Machine-learning estimates, not calculations

* 4H-SiC, carbon self-interstitial complexed with the copper interstitial (C<sub>i</sub>–Cu<sub>i</sub>): ML-estimated hybrid DFT (HSE06) binding energy (E<sub>F</sub> at the CBM, positive means attraction) 1.68 eV
* α-quartz SiO<sub>2</sub> (P3<sub>2</sub>21), sodium interstitial complexed with an oxygen self-interstitial (Na<sub>i</sub>–O<sub>i</sub>): ML-hybrid DFT (HSE06) (remark: shallow levels aren't counted) (+1/0) defect level above the top of the valence band 2.76 eV
* baddeleyite-type HfO<sub>2</sub>, antisite oxygen on the hafnium sublattice complexed with the chromium interstitial (O<sub>Hf</sub>–Cr<sub>i</sub>): ML-hybrid DFT (HSE06) binding energy (E<sub>F</sub> at the CBM, positive means attraction) 1.5 eV
* gallium nitride (GaN), strontium dopant on a gallium site complexed with the lithium interstitial (Sr<sub>Ga</sub>–Li<sub>i</sub>): ML-hybrid DFT (HSE06) binding energy (Sr<sub>Ga</sub><sup>-1</sup> + Li<sub>i</sub><sup>+1</sup> -> (Sr<sub>Ga</sub>–Li<sub>i</sub>)<sup>0</sup>, positive means attraction) 0.66 eV